Estimates for ideal, clean interfaces

ML-predicted r²SCAN+rVV10 predicts that the B-terminated TaB2(0001) (aluminium diboride structure)–CuPd(110) interface (remark: this method has passed no lab check, and failed one on pairs that react) has an interfacial work of separation of 3.48 J/m2.

ML-predicted r²SCAN+rVV10 predicts that a fcc Rh(111)/α-Ge3N4(10-10) stack (remark: this method failed a lab check: work of separation) has an interfacial work of separation of 2.38 J/m2.

ML-predicted r²SCAN+rVV10 gives a hexagonal ZnO(11-20)/monoclinic ZrS3(001) stack an interfacial work of separation of 0.37 J/m2.

ML-predicted r²SCAN+rVV10 gives a tetragonal Ba2TiSi2O8(100)/hexagonal ZnO(11-20) stack an interfacial work of separation of 0.77 J/m2.

ML-predicted r²SCAN+rVV10 gives a rhombohedral TlBiTe2(01-12)/trigonal BeF2(10-11) stack an interfacial work of separation of 0.41 J/m2.

ML-predicted r²SCAN+rVV10 gives a tetragonal Mo2B(001)/fcc Pt(100) stack an interfacial work of separation of 6.33 J/m2.

ML-predicted r²SCAN+rVV10 gives a rhombohedral Bi2Te2Se(0001)/cubic Bi2Sn2O7(110) stack an interfacial work of separation of 0.2 J/m2.

ML-predicted r²SCAN+rVV10 predicts that Pnma MoGe2(001) on Pm-3m TbZn(110) has an interfacial work of separation of 3.03 J/m2.

ML-predicted r²SCAN+rVV10 predicts that a rhombohedral YOF(0001)/orthorhombic InBr(010) stack has an interfacial work of separation of 0.26 J/m2.

ML-predicted r²SCAN+rVV10 gives a cubic CsHgF3(100)/cubic Lu2O3(100) stack an interfacial work of separation of 2.28 J/m2.

ML-predicted r²SCAN+rVV10 predicts that Fm-3m Cs2PtCl6(111) on R-3m Sb2Te3(0001) has an interfacial work of separation of 0.23 J/m2.

ML-predicted r²SCAN+rVV10 gives the LiYF4(101) (scheelite structure)–Ga(010) interface (remark: this method failed a lab check: a work of adhesion's change between two substrates) an interfacial work of separation of 0.38 J/m2.